Task: estimate the ML-r²SCAN result for Ta2Si4Mo2P in Cmm2.
Answer: shear modulus μ 141 GPa